Surrogate-model predictions

hexagonal Ta4AlC3(0001)/hexagonal SrAg5(0001) | ML-estimated r²SCAN+rVV10 | ideal work of separation (W_sep) 2.93 J/m2
Pm-3m Ni3Si(100) on Fm-3m Rh2P(111) | ML-estimated r²SCAN+rVV10 | ideal work of separation (W_sep) 3.63 J/m2
cubic ErSb(100)/rhombohedral NiTiO3(0001) | ML-estimated r²SCAN+rVV10 (remark: this method failed a lab check: work of separation) | ideal work of separation (W_sep) 1.71 J/m2
Fm-3m Co2MnGe(110) on P21/m NbSe3(001) | ML-estimated r²SCAN+rVV10 | ideal work of separation (W_sep) 1.63 J/m2
cubic ScPt3(100)/hexagonal Ru(10-11) | ML-estimated r²SCAN+rVV10 | ideal work of separation (W_sep) 4.53 J/m2
tetragonal NbAs(001)/B2 HoMg(100) | ML-estimated r²SCAN+rVV10 | ideal work of separation (W_sep) 3.42 J/m2
AgMg(110) on top of SiO2(001) (α-cristobalite structure) | ML-estimated r²SCAN+rVV10 (remark: this method failed a lab check: a work of adhesion's change between two substrates) | separation work 1.86 J/m2
hexagonal Hf2S(0001)/orthorhombic CsS(010) | ML-estimated r²SCAN+rVV10 (remark: this method failed a lab check: work of separation) | ideal work of separation (W_sep) 1.77 J/m2
tetragonal TiAl3(112)/TaN(10-11) (P-62m) | ML-estimated r²SCAN+rVV10 | ideal work of separation (W_sep) 3.11 J/m2
AuCu3-type TmIn3(111)/CrB-type TaB(010) | ML-estimated r²SCAN+rVV10 | ideal work of separation (W_sep) 3.54 J/m2
hexagonal MgB2(0001)/cubic Ca(100) | ML-estimated r²SCAN+rVV10 | ideal work of separation (W_sep) 3.1 J/m2
bcc Na(100)/tetragonal V8N(110) | ML-estimated r²SCAN+rVV10 | ideal work of separation (W_sep) 1.24 J/m2